Values estimated by a neural network for possibly hypothetical materials (not first-principles results):

Task: estimate the ML-r2SCAN with HSE06 band edges result for antisite Bi on the Li sublattice in LiSr2BiSe (P2_1/m, monoclinic) (growth conditions giving the lowest defect formation energy) (remark: further charges may be stable).
Answer: formation energy ΔE_f with the Fermi level at the center of the bandgap 1.85 eV

Task: estimate the ML-DFT (r2SCAN) result for the (0001) surface of TiV2Tc2Co (P-3m1).
Answer: E_vac − E_F 3.82 eV

Task: estimate the ML-r2SCAN+rVV10 with HSE06 band edges result for the interface between NiAl(110) and Sn-terminated CaSnO3(010).
Answer: Schottky barrier height for electrons 1.05 eV

Task: estimate the ML-r2SCAN with HSE06 band edges result for the Fe3Pt/6H-SiC(0001) metal-semiconductor junction (remark: this method failed a lab check).
Answer: Schottky barrier height for electrons 1.29 eV

Task: estimate the ML-DFT (r2SCAN) result for a neutral O vacancy in Ba2MgScPO3 (Amm2) (O-rich).
Answer: formation energy E_f 6.58 eV

Q: What does ML-r2SCAN with HSE06's shift give for non-crystalline Te-Ge-Se (23 at.% Ge and 8 at.% Se, balance Te) (remark: a learned potential made the glass; this method failed a lab check)?
A: The estimated Tauc gap is 0.65 eV.

Q: What does ML-r2SCAN+U give for RbMn(PdO3)2 (P-1)?
A: The hole mass is 4.9 m_0.

Q: What does ML-DFT (r2SCAN) give for Cr8O21 (P1)?
A: The estimated energy gap is 1.36 eV.

Q: What does an ML model of a dielectric-dependent hybrid + SOC give for Ba0.5Ca0.5SnO3/PbHf0.75Sn0.25O3 on PbZrO3(001) (remark: this method failed a lab check)?
A: The conduction band lineup (PbHf0.75Sn0.25O3 measured from Ba0.5Ca0.5SnO3) is 1.08 eV.

Q: What does ML-r2SCAN+rVV10 give for SnSiSe3 (Cmce)?
A: The average electron effective mass is 0.51 m_0.

Q: What does ML-r2SCAN+rVV10 with HSE06 band edges give for the LiF(100)/monoclinic HfZrO4(001) [ferroelectric hafnia (100)] interface?
A: The valence band lineup (LiF measured from HfZrO4) is -2.49 eV.

Task: estimate the ML-r2SCAN+rVV10 result for KBr(110) on top of Fe3C(110), coincidence cell 2 (remark: this method failed a lab check).
Answer: work of separation W_sep 0.61 J m⁻²